Rough figures, taken from calculations and perturbed at random.

For vacancy-assisted diffusion of substitutional Zr on Ga sites in β-gallium oxide (doubly negative) (remark: r2SCAN's barrier changed by -0.36 eV from the smaller supercell to the larger, so it may not be converged in the cell's size), approximate r2SCAN gives the diffusion barrier in the (0 0 1) plane (upper limit) as 3.49 eV.
Approximate r2SCAN | N_{i} migration in ordered zinc-blende In0.5Ga0.5As (net charge 0, unpaired electrons: 1) (remark: In r2SCAN, at the highest saddle, a mostly filled level lies 0.45 eV above the host's conduction edge, so with that method's gap the defect may not hold this charge there) | 3D migration energy E_m (upper bound) | 1.7 eV
The predicted 3D migration energy E_m (upper bound) for Pt migration by the interstitial mechanism in Ga2O3 (C2/m, β-phase, charge 0), using approximate r2SCAN, is about 2.9 eV.
Note that the approximate r2SCAN 3D migration energy E_m (upper bound) for Mo_{i} migration in 4H-silicon carbide (net charge 0) (remark: The lowest form's or the saddle's largest moves, in the smaller cell and then in HSE06, add up to over 0.8 Å, so HSE06's value is less sure; If the spin changes on the way, to 2 unpaired electrons, the barrier in r2SCAN could be as low as 3.34 eV) is 4.5 eV.
Note that the approximate r2SCAN 3D migration energy E_m (upper bound) for Cu_{i} migration in zircon-type hafnium silicate (singly positive) is about 2.1 eV.
The approximate r2SCAN data give the diffusion barrier in the (1 0 0) plane (upper limit) for Hf migration by the interstitial mechanism in Ga2O3 (C2/m, β-phase, charge +4) (remark: In r2SCAN a form with the displaced host atom further from the guest, or the host further rearranged, lies up to 0.4 eV below the lowest compact form) as 1.9 eV.
Approximate r2SCAN puts the 3D migration energy E_m (upper bound) for Ni_{i} migration in monoclinic hafnium oxide (net charge 0) at about 3.2 eV.
Note that the approximate r2SCAN 3D migration energy E_m (upper bound) for Sb_{i} migration in wurtzite beryllium oxide (singly negative) is about 1.3 eV.
The approximate r2SCAN functional places the 3D migration energy E_m (upper bound) for Sb migration by the interstitial mechanism in HfZrO4 (Pc, ordered ferroelectric, charge +5) (remark: The r2SCAN search in the smaller supercell gave a path whose top lies 0.3 eV above this path's highest saddle in that same cell; In r2SCAN the search met a form with two or more host atoms on other elements' sites, 2.4 eV under the path's top) at about 3.7 eV.
The 3D migration energy E_m (upper bound) obtained with approximate r2SCAN for F_{i} migration in ruthenium is 1.1 eV.
[approximate r2SCAN] The 3D migration energy E_m (upper bound) for vacancy-assisted diffusion of substitutional Ca on Y sites in rhombohedral yttrium oxyfluoride (net charge -4) (remark: The guest and the vacancy have formal charges of one sign, so they may repel, and be kept together only by the definition) is 3.76 eV.
